These notes report only estimates from a machine-learned model of what the named methods would give, not calculations or measurements. Some random noise has been added.

Within ML-r2SCAN, the dopant segregation energy (positive if the dopant prefers the semiconductor interior to every interface site) for a substitutional Bi atom at the plane of contact between TaIr₃ and Si(100) (remark: an idealized interface) comes to -0.6 eV.
Checked the ML-r2SCAN bulk-to-interface transfer energy (dopant energy at the best interface site minus that in the semiconductor) for the Hf_i defect at an interface site in the PtGe₂/Ge(100) stack (remark: an idealized interface) and got -3.26 eV.
For the O_i–O_Se center in ZnSe, ML-HSE06 gives the complex binding energy for neutral pair from neutral constituents (isolated defects minus complex) as 0.7 eV.
Note that the ML-r2SCAN+rVV10 relaxed work of separation (cost per unit area of detaching the film, with the impurity on the more favourable face) for Cu(001) on SiC(112̄0) (4H type) with S at an areal density of 6.5 nm^-2 trapped beneath the film (remark: this method failed its lab check) is 1.4 J m⁻².
Within ML-r2SCAN, the separation energy per unit area (after relaxation, impurity kept on the side that minimizes the energy) for Sn(100)/ZrO₂(210) (polar orthorhombic hafnia type) with 8.6e14 Cl atoms per square centimetre between film and substrate (remark: not checked against measurements) comes to 0.7 J m⁻².
For Al(111) bonded to CrB-type TaB(101) with H at a dose of 9.3e14 cm^-2 in between (remark: this method has passed no lab check, and failed one on pairs that react), the work of separation after relaxation expected from ML-r2SCAN+rVV10 is 1.6 J m⁻².
